Machine-learning estimates, not calculations

{"formula": "HfO2", "case": "vacancy-assisted I on O sites (with V_O) [+1], polar orthorhombic", "xc": "ML-r2SCAN", "kinetic barrier to long-range diffusion [eV]": 3.35}
{"formula": "4H-SiC", "sg": "P63mc", "case": "nearest-neighbour configuration of a single Cl atom replacing C and substitutional Sc on the Si site", "xc": "estimated HSE06", "remark": "shallow levels aren't counted", "0/-1 level, VBM-referenced [eV]": 2.84}
{"formula": "diamond cubic Si", "case": "complex of substitutional carbon on the silicon sublattice and substitutional oxygen on the silicon sublattice", "xc": "ML-estimated HSE06", "remark": "shallow levels aren't counted", "ε(0/-1) referenced to the valence band edge [eV]": 1.06}